A fitted model's guesses for materials that may not exist.

crystal & space group & method & volume-normalized absorption cross section of a small nanosphere in water (700–1350 nm) [μm²/μm³] \\
\hline
In5Se & Cmmm, no. 65 & ML-r2SCAN meta-GGA & 2.8 \\